Surrogate-model predictions for real and hypothetical materials:

Ca2Pd4NiAu in Amm2 by ML-r²SCAN -> SOC-corrected cohesive energy 4.1 eV atom⁻¹
BBe2Ca3 in C2/c, monoclinic by ML-r²SCAN -> SOC-corrected cohesive energy 3.2 eV atom⁻¹
AgAs2Bi3O10 in P1, triclinic by ML-r²SCAN -> SOC-corrected cohesive energy 3.8 eV atom⁻¹
P2Ra3S8 in P-3m1, trigonal by ML-r²SCAN+rVV10 -> SOC-corrected cohesive energy 4.3 eV atom⁻¹
Au4Ba2BiGe3 in P-4m2, tetragonal by ML-r²SCAN+rVV10 -> SOC-corrected cohesive energy 3.9 eV atom⁻¹
NPt2Sn3Zr3 in P-31m, trigonal by ML-r²SCAN -> SOC-corrected cohesive energy 5.4 eV atom⁻¹
AgBa6Co2Rh in R3, rhombohedral by ML-r²SCAN -> SOC-corrected cohesive energy 2.9 eV atom⁻¹
Mg3RhSn in Cmcm, orthorhombic by ML-r²SCAN -> SOC-corrected cohesive energy 3.1 eV atom⁻¹
Al9Co3Hf6Pb4Tl5 in R3, rhombohedral by ML-r²SCAN -> SOC-corrected cohesive energy 3.8 eV atom⁻¹
PdPt3Sc2Si4 in P-4m2, tetragonal by ML-r²SCAN -> SOC-corrected cohesive energy 5.6 eV atom⁻¹
Br4F2Tl2V in Cmmm, orthorhombic by ML-r²SCAN+rVV10 -> SOC-corrected cohesive energy 3.3 eV atom⁻¹
AgCu2MgSc4 in R-3m, rhombohedral by ML-r²SCAN -> SOC-corrected cohesive energy 3.7 eV atom⁻¹
C16H8Cl4I3S12 in P-1 by ML-r²SCAN+rVV10 -> SOC-corrected cohesive energy 4.3 eV atom⁻¹
Pu5Te in P42/mnm, tetragonal by ML-r²SCAN -> SOC-corrected cohesive energy 3.4 eV atom⁻¹
AlGaRu4 in P6/mmm, hexagonal by ML-r²SCAN -> SOC-corrected cohesive energy 5.2 eV atom⁻¹
Au3Ba4PtSr2 in P-4m2, tetragonal by ML-r²SCAN -> SOC-corrected cohesive energy 3.4 eV atom⁻¹